{"formula": "monoclinic magnesium platinum antimonide (Mg₄Pt₂Sb₃)", "sg": "No. 12", "xc": "ML-DFT (r2SCAN)", "transverse sound speed [km/s]": 1.8}
{"formula": "tetragonal Y₁₀Ga₁₂Ag₅Ir₈Au₁₅", "sg": "No. 139", "xc": "ML-DFT (r2SCAN)", "transverse sound speed [km/s]": 1.9}
{"formula": "monoclinic Gd₃Hf₅As₄O₁₃", "sg": "No. 5", "xc": "ML-DFT (r2SCAN)", "transverse sound speed [km/s]": 2.6}
{"formula": "orthorhombic tin oxide (Sn₂O)", "sg": "No. 58", "xc": "ML-DFT (r2SCAN)", "transverse sound speed [km/s]": 1.7}
{"formula": "monoclinic arsenic trisulfide (As₂S₃)", "sg": "No. 14", "xc": "ML-r2SCAN+rVV10", "transverse sound speed [km/s]": 2.0}
{"formula": "tetragonal titanium nickel phosphide (TiNi₉P₂)", "sg": "No. 123", "xc": "ML-DFT (r2SCAN)", "transverse sound speed [km/s]": 3.3}
{"formula": "TmIr3B", "sg": "Cmc21", "xc": "ML-DFT (r2SCAN)", "transverse sound speed [km/s]": 2.4}
{"formula": "monoclinic BeAl₂SiO₆", "sg": "No. 15", "xc": "ML-DFT (r2SCAN)", "transverse sound speed [km/s]": 5.1}
{"formula": "orthorhombic AsCr₆S₄", "sg": "No. 63", "xc": "ML-DFT (r2SCAN)", "transverse sound speed [km/s]": 3.1}
{"formula": "trigonal SrCaZn₃ intermetallic", "sg": "No. 164", "xc": "ML-DFT (r2SCAN)", "transverse sound speed [km/s]": 1.7}
{"formula": "monoclinic C₁₀H₁₆ClNO", "sg": "No. 4", "xc": "ML-r2SCAN+rVV10", "transverse sound speed [km/s]": 2.0}
{"formula": "orthorhombic SrTa₁₆Ti₂C₁₀N₈", "sg": "No. 71", "xc": "ML-DFT (r2SCAN)", "transverse sound speed [km/s]": 3.5}
{"formula": "tetragonal WFeCoPt intermetallic", "sg": "No. 119", "xc": "ML-DFT (r2SCAN)", "transverse sound speed [km/s]": 2.8}
{"formula": "triclinic BeCd₂S₂O", "sg": "No. 2", "xc": "ML-r2SCAN+rVV10", "transverse sound speed [km/s]": 2.3}
{"formula": "cubic Mn₂MoGa intermetallic", "sg": "No. 225", "xc": "ML-DFT (r2SCAN)", "transverse sound speed [km/s]": 2.7}
{"formula": "orthorhombic Y₃SeS₂", "sg": "No. 71", "xc": "ML-DFT (r2SCAN)", "transverse sound speed [km/s]": 2.9}